Machine-learning estimates, not calculations

{"compound": "tetragonal MnIr(110) on an orthorhombic WTe2(001) substrate", "method": "ML-predicted r2SCAN+rVV10", "work of separation [J/m²]": 1.4}